Machine-learning estimates, not calculations

P42/mnm CoGa3(100) on P63/mmc Ho(0001); ML-r2SCAN+rVV10; ideal work of separation (W_sep): 3.3 J m⁻²